CaBi6P4O20 in P-1, Co on P's site by ML-HSE06 hybrid DFT (remark: further charges may be stable) -> transition level above valence band (+1/0) 0.35 eV
ZnAl<sub>3</sub>SiN<sub>5</sub> in No. 82, (100) slab by ML-r2SCAN meta-GGA -> ionization potential 5.20 eV
melt-quenched amorphous S<sub>60</sub>Te<sub>36</sub>Ga<sub>4</sub> by ML-r2SCAN+rVV10 (remark: a learned potential made the glass) -> formation energy 0.05 eV/atom
Ni2Sb3Te in Pm, (001) surface by ML-r2SCAN meta-GGA -> work function 4.66 eV
NaAgF<sub>2</sub> in No. 194 by ML-HSE06 hybrid DFT -> predicted band gap 3.41 eV
Mg<sub>2</sub>FeIrAu<sub>2</sub> in No. 72 by ML-r2SCAN meta-GGA -> plasma frequency 3.19 eV
Mg<sub>3</sub>GeTe<sub>2</sub> in No. 194 by ML-DFT (PBEsol) -> energy of formation -0.50 eV per atom
monolayer ZrS2 on Sb(01-12) by ML-r2SCAN+rVV10 -> unrelaxed work of separation 0.37 J/m²